# Surrogate-model predictions for real and hypothetical materials (not calculations)

We ran ML-r²SCAN on the (310) surface of Ti6Ga2H (Fm-3m) and found that its surface energy σ is 1.97 J m⁻².
We ran ML-r²SCAN on the (210) AlGaTi4C3 surface (P2/m, monoclinic) and found that its surface energy σ is 1.99 J m⁻².